Surrogate-model predictions

[ML-DFT-HSE06] zinc-blende GaP (F-43m), Sb–Zn complex (SbGa–ZnGa) (remark: shallow levels aren't counted): (1+/1−) level relative to the valence band maximum = 1.6 eV
[ML-estimated DFT-HSE06] rhombohedral AlLaO3 (R-3c), Ta–Cl complex (Ta_La–Cl_i) (remark: shallow levels aren't counted): (1+/0) level relative to the valence band maximum = 4.03 eV
[ML-DFT-HSE06] monoclinic ZrO2, B–F complex (B_Zr–F_i) (remark: shallow levels aren't counted): (0/2−) level relative to the valence band maximum = 1.83 eV
[ML-DFT-HSE06] ZnTe (F-43m), Hf on Zn's site next to interstitial K (remark: shallow levels aren't counted): (3+/1+) level relative to the valence band maximum = 1.08 eV
[ML-predicted DFT-HSE06] ordered Hf0.5Zr0.5O2 (Pc), N–C complex (N_O–C_i), alloy with ordered site occupancy (remark: shallow levels aren't counted): (1−/3−) level relative to the valence band maximum = 4.16 eV
[ML-estimated DFT-HSE06] rutile SnO2 (P42/mnm), Fe–Cl complex (Fe_Sn–Cl_i) (remark: shallow levels aren't counted): (2+/1+) level relative to the valence band maximum = 0.54 eV
[ML-predicted DFT-HSE06] monoclinic HfO2 (P21/c), Lu on Hf's site next to interstitial K (remark: shallow levels aren't counted): (0/2−) level relative to the valence band maximum = 5.68 eV
[estimated DFT-HSE06] α-quartz SiO2 (P3221), vacancy–F complex (V_Si–F_i) (remark: shallow levels aren't counted): (3−/5−) level relative to the valence band maximum = 6.27 eV
[ML-DFT-HSE06] beta-Ga2O3 (C2/m), Cl–P complex (ClO–PO) (remark: shallow levels aren't counted): (5+/4+) level relative to the valence band maximum = 0.93 eV
[ML-DFT-HSE06] wurtzite GaN (P63mc), S–C complex (S_N–C_i) (remark: shallow levels aren't counted): (2+/1+) level relative to the valence band maximum = 1.12 eV
[ML-predicted DFT-HSE06] rutile (TiO2), Ga–Mn complex (GaTi–MnTi) (remark: shallow levels aren't counted): (1+/0) level relative to the valence band maximum = 0.48 eV
[ML-DFT-HSE06] ZrSiO4 (I41/amd), F on O's site next to interstitial Co (remark: shallow levels aren't counted): (2+/0) level relative to the valence band maximum = 4.64 eV